Learned estimates of DFT results

At the ML-r2SCAN level, an amorphous SiO<sub>2</sub>/HfO<sub>2</sub> gate stack with 75% In–25% Mo oxide dipole layer (remark: a learned potential made the glass; this method failed a lab check; the HfO2 is largely crystalline) shows a threshold voltage shift ΔV<sub>th</sub> of -0.157 V.
According to ML-r2SCAN, an amorphous SiO<sub>2</sub>/HfO<sub>2</sub> gate stack with 75% Eu–25% Sr oxide dipole layer (remark: a learned potential made the glass; this method failed a lab check; the HfO2 is largely crystalline) has a threshold voltage shift ΔV<sub>th</sub> of -0.622 V.
According to ML-r2SCAN, amorphous SiO2/HfO2 with an oxide layer of 75% B and 25% Dy (remark: a learned potential made the glass; this method failed a lab check; the HfO2 is largely crystalline) has a threshold voltage shift ΔV<sub>th</sub> of -0.230 V.
According to ML-r2SCAN, an amorphous SiO<sub>2</sub>/HfO<sub>2</sub> stack with a layer of beryllium oxide at a cation areal density of 3.6×10¹⁴ cm⁻² (remark: a learned potential made the glass; this method failed a lab check; the HfO2 is largely crystalline) has a threshold voltage shift ΔV<sub>th</sub> of 0.054 V.
At the ML-r2SCAN level, an amorphous SiO<sub>2</sub>/HfO<sub>2</sub> gate stack with 50% Sc–50% Y oxide dipole layer (remark: a learned potential made the glass; this method failed a lab check; the HfO2 is largely crystalline) shows a threshold voltage shift ΔV<sub>th</sub> of -0.261 V.
At the ML-r2SCAN level, an amorphous SiO<sub>2</sub>/HfO<sub>2</sub> gate stack with 75% V–25% Mo oxide dipole layer (remark: a learned potential made the glass; this method failed a lab check; the HfO2 is largely crystalline) shows a threshold voltage shift ΔV<sub>th</sub> of -0.239 V.
At the ML-r2SCAN level, an amorphous SiO<sub>2</sub>/HfO<sub>2</sub> gate stack with 50% Li–50% Mg oxide dipole layer (remark: a learned potential made the glass; this method failed a lab check; the HfO2 is largely crystalline) shows a threshold voltage shift ΔV<sub>th</sub> of -0.658 V.
At the ML-r2SCAN level, an amorphous SiO<sub>2</sub>/HfO<sub>2</sub> gate stack with 75% Yb–25% Sc oxide dipole layer (remark: a learned potential made the glass; this method failed a lab check; the HfO2 is largely crystalline) shows a threshold voltage shift ΔV<sub>th</sub> of -0.225 V.